{"formula": "lithium sulfide (Li2S)", "sg": "Pnma", "xc": "ML-DFT (r2SCAN)", "estimated E_gap [eV]": 4.44}
{"formula": "amorphous As12Se81S7", "xc": "ML-r2SCAN+rVV10", "remark": "a learned potential made the glass", "formation energy per atom [eV per atom]": 0.06}
{"formula": "lithium ethanethiolate (C2H5LiS)", "sg": "P21/c", "xc": "ML-r2SCAN+rVV10", "remark": "without LO-TO splitting", "highest Γ-point phonon frequency [1/cm]": 3143}
{"formula": "Ca2Pd4SbAs3", "sg": "P-4m2", "xc": "ML-PBEsol + spin-orbit coupling", "bulk resistivity at room temperature [micro-ohm cm]": 44.8}